Estimates, from a fitted model

PF₃ (room temperature) — ML-estimated melting point T_m: 198 K

Importantly, the ML-estimated melting temperature T_m of TcLiO₄ is 658 K.

Ga₆Ca exhibits an ML-estimated melting temperature of 700 kelvins.

Students should remember that GeS₃Se₃Si₂ has an ML-estimated melting point of 1001 K.

MgPbSe3 (space group P21/c) (RT): ML-estimated point of fusion = 864 kelvin

Furthermore, F exhibits an ML-estimated melting point of 85.1 K.